These calculated values have been blurred a little, so none is exact

α-Al₂O₃, defect pair of gallium on the aluminum site and hafnium on the aluminum site | approximate DFT-HSE06 | binding energy (> 0 is attractive) for Ga_Al⁰ + Hf_Al⁻¹ → (Ga_Al–Hf_Al)⁻¹: 1.88 eV
alpha-quartz SiO₂ in P3₂21, defect pair of gallium on the silicon site and hydrogen at an interstitial site | approximate DFT-HSE06 | binding energy (> 0 is attractive) for E_F at the VBM: 0.12 eV
2H-MoS₂ in P6₃/mmc, defect pair of phosphorus on the sulfur site and a molybdenum monovacancy | approximate DFT-HSE06 (remark: P_S–v_Mo(-1) can rearrange into a lower defect; P_S–v_Mo can rearrange into a lower defect) | binding energy (> 0 is attractive) for P_S⁻¹ + V_Mo⁰ → (P_S–V_Mo)⁻¹: 1.07 eV
m-ZrO₂, defect pair of nitrogen on the oxygen site and hydrogen at an interstitial site | approximate DFT-HSE06 | binding energy (> 0 is attractive) for N_O⁻¹ + Hᵢ⁺¹ → (N_O–Hᵢ)⁰: 0.43 eV
4H-SiC, defect pair of fluorine on the carbon site and gallium on the silicon site | approximate DFT-HSE06 | binding energy (> 0 is attractive) for F_C⁺¹ + Ga_Si⁻¹ → (F_C–Ga_Si)⁰: 1.69 eV
diamond cubic Si in Fd-3m, Sb on Si's site next to interstitial O | approximate DFT-HSE06 | binding energy (> 0 is attractive) for E_F at midgap: -0.1 eV
InGaZnO4 in P2/m, Al on Zn's site next to N on O's site, an ordered alloy | approximate DFT-HSE06 (remark: Al_Zn–N_O(+5) has rearranged away from the named sites; Al_Zn–N_O(+5) may not be converged; the host may rearrange around Al_Zn–N_O(+5); N_O(+4) may not be converged) | binding energy (> 0 is attractive) for Al_Zn⁺¹ + N_O⁺⁴ → (Al_Zn–N_O)⁺⁵: -2.21 eV
wurtzite GaN in P6₃mc, defect pair of carbon on the nitrogen site and indium on the gallium site | approximate DFT-HSE06 | binding energy (> 0 is attractive) for neutral defects: 0 eV
beta-Ga2O3 in C2/m, Zr on Ga's site next to interstitial H | approximate DFT-HSE06 | binding energy (> 0 is attractive) for Fermi level at the host's own trapped hole's level: -0.24 eV
rhombohedral LaAlO3 in R-3c, Sr on La's site next to Sr on La's site | approximate DFT-HSE06 | binding energy (> 0 is attractive) for neutral defects: 0.33 eV
bixbyite In₂O₃, defect pair of carbon on the oxygen site and fluorine at an interstitial site | approximate DFT-HSE06 (remark: C_O–F_i(+3) can rearrange into a lower defect; C_O–F_i(+3) may not be converged; the host may rearrange around C_O(+4); F_i can rearrange into a lower defect) | binding energy (> 0 is attractive) for C_O⁺⁴ + Fᵢ⁻¹ → (C_O–Fᵢ)⁺³: 1.71 eV
diamond-cubic Ge, defect pair of a substitutional bismuth impurity and a substitutional gallium impurity | approximate DFT-HSE06 | binding energy (> 0 is attractive) for neutral defects: 0.95 eV
monoclinic HfO₂, defect pair of tin on the hafnium site and a hafnium monovacancy | approximate DFT-HSE06 (remark: Sn_Hf–v_Hf(-4) may not be converged; Sn_Hf–v_Hf can rearrange into a lower defect; v_Hf(-4) may not be converged) | binding energy (> 0 is attractive) for Sn_Hf⁰ + V_Hf⁻⁴ → (Sn_Hf–V_Hf)⁻⁴: 0.44 eV
diamond (C), defect pair of a substitutional magnesium impurity and a substitutional oxygen impurity | approximate DFT-HSE06 | binding energy (> 0 is attractive) for Mg_C⁺¹ + O_C⁺¹ → (Mg_C–O_C)⁺²: 4.54 eV
zinc-blende InP in F4̄3m, defect pair of tin on the indium site and tin on the indium site | approximate DFT-HSE06 | binding energy (> 0 is attractive) for Sn_In⁺¹ + Sn_In⁺¹ → (Sn_In–Sn_In)⁺²: -0.47 eV
ordered Hf₀.₅Zr₀.₅O₂ in Pc, defect pair of silicon on the hafnium site and an oxygen self-interstitial, ordered alloy | approximate DFT-HSE06 (remark: some electrons of Si_Hf–O_i(-4) may be the host's own; Si_Hf–O_i(-4) may not be converged; some electrons of Si_Hf(-2) may be the host's own) | binding energy (> 0 is attractive) for Si_Hf⁻² + Oᵢ⁻² → (Si_Hf–Oᵢ)⁻⁴: 0.07 eV
rutile SnO₂ in P4₂/mnm, defect pair of indium on the tin site and an oxygen monovacancy | approximate DFT-HSE06 | binding energy (> 0 is attractive) for neutral defects: 2.53 eV
β-Si3N4 in P63/m, C on Si's site next to Mg on Si's site | approximate DFT-HSE06 (remark: the host may rearrange around C_Si–Mg_Si(+1)) | binding energy (> 0 is attractive) for E_F at the VBM: 3.27 eV
cubic Sc₂O₃, defect pair of aluminum on the scandium site and nitrogen on the oxygen site | approximate DFT-HSE06 | binding energy (> 0 is attractive) for Al_Sc⁰ + N_O⁺² → (Al_Sc–N_O)⁺²: 0.61 eV
CuAu-type In₀.₅Ga₀.₅As, defect pair of silicon on the indium site and an indium monovacancy, ordered alloy | approximate DFT-HSE06 (remark: v_In can rearrange into a lower defect) | binding energy (> 0 is attractive) for Si_In⁺¹ + V_In⁻² → (Si_In–V_In)⁻¹: 0.48 eV
cubic Y₂O₃ in Ia3̄, defect pair of zirconium on the yttrium site and an oxygen monovacancy | approximate DFT-HSE06 | binding energy (> 0 is attractive) for Fermi level at the host's own trapped hole's level: -0.23 eV
zinc-blende GaAs, defect pair of copper on the gallium site and an arsenic monovacancy | approximate DFT-HSE06 (remark: v_As can rearrange into a lower defect) | binding energy (> 0 is attractive) for Cu_Ga⁻² + V_As⁺¹ → (Cu_Ga–V_As)⁻¹: 1.12 eV
CaF2 in Fm-3m, La on Ca's site next to interstitial H | approximate DFT-HSE06 (remark: La_Ca–H_i(+2) is lower with its parts further apart) | binding energy (> 0 is attractive) for Fermi level at the host's own trapped hole's level: -1.24 eV
h-BN in P6₃/mmc, defect pair of carbon on the boron site and oxygen on the nitrogen site | approximate DFT-HSE06 | binding energy (> 0 is attractive) for C_B⁰ + O_N⁰ → (C_B–O_N)⁰: 1.64 eV
ZrSiO₄ in I4₁/amd, defect pair of aluminum on the silicon site and yttrium on the zirconium site | approximate DFT-HSE06 | binding energy (> 0 is attractive) for neutral defects: 0.05 eV